Machine-learning estimates for possibly hypothetical materials (not simulated directly).

ML-DFT-r2SCAN run on Pd5ScAs(100) (space group P4/mmm) finished: E_surf = 1.55 J m⁻²